Machine-learning estimates, not calculations

| Crystal | Theory | Remark | Result |
|---|---|---|---|
| F$\bar{4}$3m CdSe(110)/P6$_3$/mmc BN(0001) | ML-estimated r2SCAN+rVV10 | - | work of interfacial separation 0.24 J m⁻² |
| Cmc2$_1$ WP$_2$(010)/Ima2 Sr$_2$In$_2$O$_5$(100) | ML-estimated r2SCAN+rVV10 | this method failed a lab check: work of separation | work of interfacial separation 1.72 J m⁻² |
| P6$_3$mc AlN(0001)B/P4$_2$/nmc ZrO$_2$(101) | ML-estimated r2SCAN+rVV10 | - | work of interfacial separation 1.93 J m⁻² |
| I4mm Pb$_2$ZrTiO$_6$(110) [perovskite (100)]/Pm$\bar{3}$m CsAu(110) | ML-estimated r2SCAN+rVV10 | - | work of interfacial separation 0.76 J m⁻² |
| I-4 ZnIn2Se4(001) on P-4m2 AlGaAs2(001) [zincblende (100)] | ML-estimated r2SCAN+rVV10 | - | work of interfacial separation 1.67 J m⁻² |
| Cmcm ScGe(111)/Ibam SiS$_2$(110) | ML-estimated r2SCAN+rVV10 | this method failed a lab check: work of separation | work of interfacial separation 0.43 J m⁻² |
| Pm-3m Pd3Sn(100) on Pm-3m ThRh3(100) | ML-estimated r2SCAN+rVV10 | - | work of interfacial separation 4.43 J m⁻² |
| Fm$\bar{3}$m LaN(100)/P3$_1$21 GeO$_2$(01$\bar{1}$1) | ML-estimated r2SCAN+rVV10 | - | work of interfacial separation 2.14 J m⁻² |
| Pnma TiSi(110)/Cmc2$_1$ K$_2$Se$_3$(110) | ML-estimated r2SCAN+rVV10 | this method failed a lab check: work of separation | work of interfacial separation 1.48 J m⁻² |
| V(110)/CaSnO$_3$(001) (orthorhombic perovskite type) | ML-estimated r2SCAN+rVV10 | this method failed a lab check: a work of adhesion's change between two substrates | work of separation (WoS) 4.47 J m⁻² |
| P63/mmc Os(10-10) on I4/mmm In(101) | ML-estimated r2SCAN+rVV10 | - | work of interfacial separation 3.09 J m⁻² |
| P4$_2$/mnm RuO$_2$(100)/Pm$\bar{3}$m TlCl(110) | ML-estimated r2SCAN+rVV10 | this method failed a lab check: work of separation | work of interfacial separation 0.57 J m⁻² |